Estimates for ideal, clean interfaces

CaAgP(10-10)/Cs2SnCl6(111) was studied in ML-r2SCAN+rVV10, where its work of separation W_sep equals 0.81 J/m^2.
Within ML-r2SCAN+rVV10, tetragonal YSi2(001)/PtGe2(101) is found to have a work of separation W_sep of 2 J/m^2.
Within ML-r2SCAN+rVV10, Rb2Te(111)/Ba5Ta4O15(0001) is found to have a work of separation W_sep of 0.8 J/m^2.
Within ML-r2SCAN+rVV10, P6/mmm LaCu2(10-11) on I4mm Pb2ZrTiO6(110) [perovskite (100)] (remark: this method failed a lab check: work of separation) is found to have a work of separation W_sep of 1.84 J/m^2.
Within ML-r2SCAN+rVV10, TiB(001)/Ti(0001) is found to have a work of separation W_sep of 5.49 J/m^2.
P6/mmm MgB2(10-11) on P-3m1 TiS2(0001) was studied in ML-r2SCAN+rVV10 (remark: this method failed a lab check: work of separation), where its work of separation W_sep equals 1.32 J/m^2.
Within ML-r2SCAN+rVV10, IrGe(011)/ZrS(001) is found to have a work of separation W_sep of 0.85 J/m^2.
Within ML-r2SCAN+rVV10, B13C2(0001)/TiGe2(010) is found to have a work of separation W_sep of 2.7 J/m^2.
Within ML-r2SCAN+rVV10, CoPt(001)/Re(10-10) is found to have a work of separation W_sep of 5.13 J/m^2.
Ti2AlC(0001)/ScSi(111) was studied in ML-r2SCAN+rVV10, where its work of separation W_sep equals 3.43 J/m^2.
P63/mmc Tm(0001) on P63mc CdS(10-10) was studied in ML-r2SCAN+rVV10 (remark: this method failed a lab check: work of separation), where its work of separation W_sep equals 2.18 J/m^2.
TiAl3(101)/K2S(111) was studied in ML-r2SCAN+rVV10 (remark: this method failed a lab check: work of separation), where its work of separation W_sep equals 0.65 J/m^2.
I4/mcm Fe2B(001) on Ia-3 In2O3(100) was studied in ML-r2SCAN+rVV10 (remark: this method failed a lab check: work of separation), where its work of separation W_sep equals 1.87 J/m^2.
Pmn21 Ag3PS4(100) on F-43m InSb(100) was studied in ML-r2SCAN+rVV10, where its work of separation W_sep equals 0.94 J/m^2.
Within ML-r2SCAN+rVV10, I4/mcm CuAl2(101) on Cmcm NiB(111) is found to have a work of separation W_sep of 2.8 J/m^2.
Within ML-r2SCAN+rVV10, P6/mmm ThIr5(0001) on P6/mmm FeSn(0001) is found to have a work of separation W_sep of 4.94 J/m^2.